Within ML-r²SCAN with HSE06 band edges, N_O in hexagonal Ta6Sr3Si4O26 [#189] (growth conditions giving the lowest defect formation energy) (remark: further charges may be stable) is found to have a ΔHf (EF = E_VBM + Eg/2) of 2.11 eV.
Pd and Zn on each other's sites in YPdZn [Cmcm] (charge: 0) was studied in ML-r2SCAN meta-GGA, where its energy cost of swapping two nearby atoms equals 0.77 eV.
Within ML-r²SCAN+rVV10, R-3c Zr3O(0001) on I4/mmm Ca4P2O(001), fit 2 (remark: this method failed a lab check) is found to have a work of separation W_sep of 1.54 J/m².
Within ML-r²SCAN+rVV10 with HSE06 band edges, P63/mmc NbSe2(0001) on R3c BiAlO3(11-20) (remark: this method failed a lab check) is found to have an electron barrier height of 1.97 eV.
amorphous Te0.67Sb0.18As0.15 was studied in ML-r²SCAN+D3 (remark: a learned potential made the glass), where its ΔE_form equals 0.07 eV atom⁻¹.
Within ML-r2SCAN meta-GGA, HfNiPdAl [P63mc] is found to have a ΔHf of -0.73 eV atom⁻¹.
Within ML-r²SCANh, rhombohedral Dy4Ba3O9 [#155] is found to have a static dielectric constant ε0 of 26.0.
tetragonal Fe2K3O5 [#81] was studied in ML-r²SCAN+U, where its shear modulus equals 20.5 GPa.